{"compound": "AlGe4Rh", "space_group": "C2/c", "method": "ML-r²SCAN", "permittivity at 633 nm (ε2)": 30}